Formula  Space group  Functional  Result
Sc4Ir7Ga6  Im-3m, No. 229  ML-r2SCAN  plasma frequency 2.80 eV
ScCoC2  Amm2  ML-r2SCAN  plasma frequency 2.37 eV
TiCo2Rh  R-3m  ML-r2SCAN  plasma frequency 3.52 eV
Ti9Fe2Ru6W  P4/mmm, No. 123  ML-r2SCAN  plasma frequency 4.10 eV
Co5Si2  Cccm, No. 66  ML-r2SCAN  plasma frequency 4.09 eV
Hf2Si2Ir2FeTa  P-4m2, No. 115  ML-r2SCAN  plasma frequency 2.54 eV
Ca3In2Bi6  I4/m, No. 87  ML-r2SCAN  plasma frequency 4.16 eV
RuIn4  Im-3m, No. 229  ML-r2SCAN  plasma frequency 4.22 eV
Li6Te4Se8N3  I-42m  ML-r²SCAN, from the Fermi surface  mean plasma frequency 2.62 eV
Ga25Co6Ru4  P4/mmm, No. 123  ML-r2SCAN  plasma frequency 2.49 eV
Mg6AlSn  Amm2  ML-r2SCAN  plasma frequency 6.17 eV
Sc11Bi2IrN4O9  Pm, No. 6  ML-r2SCAN  plasma frequency 2.59 eV
TiMoB  Pnma, No. 62  ML-r2SCAN  plasma frequency 4.07 eV
MnSiNi2Se6  R-3  ML-r2SCAN  plasma frequency 1.68 eV
Zr2Ti3Co6Cu3Rh3W  P1  ML-r2SCAN  plasma frequency 2.43 eV
Mg3Zn3InPt3Au2  P4mm, No. 99  ML-r2SCAN  plasma frequency 6.75 eV